According to ML-r²SCAN with HSE06 band edges, ZrRu on BAs(001) (remark: this method failed a lab check) has an n-type SBH of 1.08 eV.